A fitted model's guesses.

Calculations on K₂TlInBr₄ (P2/m, #10) with ML-r²SCAN and r²SCAN+rVV10 yield an ion-clamped dielectric constant of 3.49.
Calculations on Sr₂LaAu₃O₈ (R3m, #160) with ML-DFT-HSE06 yield an ion-clamped dielectric constant of 4.31.
With ML-DFT-HSE06, we obtain for Sc₅In₂Sb₉S₂₄ (I422, #97) an ion-clamped dielectric constant of 8.6.
With ML-DFT-r2SCAN, we obtain for RbBaSnTaO₆ (F4̄3m, #216) an optical dielectric constant calculated with r2SCAN of 4.32.
Calculations on Cu₂MnGeO₄ (C222, #21) with ML-r²SCAN+U and PBEsol+U yield an ion-clamped dielectric constant of 5.23.
Calculations on Mg3MnTe4 (P-4m2) with ML-DFT-r2SCAN yield an optical dielectric constant calculated with r2SCAN of 5.29.
Calculations on M-neodymium orthotantalate with ML-DFT-r2SCAN yield an optical dielectric constant calculated with r2SCAN of 4.31.
Calculations on Al₃GaAs₂P₂ (Pbcn, #60) with ML-r²SCAN and r²SCAN+rVV10 yield an ion-clamped dielectric constant of 8.5.
With ML-DFT-HSE06, we obtain for K₄Ag₂AsP (Amm2, #38) an ion-clamped dielectric constant of 5.87.
With ML-DFT-r2SCAN, we obtain for CuMg₉O₁₀ (C2/m, #12) an optical dielectric constant calculated with r2SCAN of 3.40.
With ML-DFT-HSE06, we obtain for Ba₂AgF₆ (R3̄m, #166) an ion-clamped dielectric constant of 2.81.
With ML-DFT-r2SCAN, we obtain for copper(II) diselenite (Pbcn, #60) an ion-clamped dielectric constant of 4.23.
With ML-DFT-HSE06, we obtain for Ca2CuO2F2 (I4/mmm) an ion-clamped dielectric constant of 3.45.
Calculations on Cd₃Sn₃Sb₂Br₁₂ (P3m1, #156) with ML-DFT-r2SCAN yield an optical dielectric constant calculated with r2SCAN of 5.24.
Calculations on Na₂Co(SeO₄)₂·2H₂O (P1̄, #2) with ML-DFT-HSE06 yield an ion-clamped dielectric constant of 2.65.
Calculations on Cu2VWO6 (Pc) with ML-HSE06, on the structure from r²SCAN+U+rVV10 yield an ion-clamped dielectric constant of 7.85.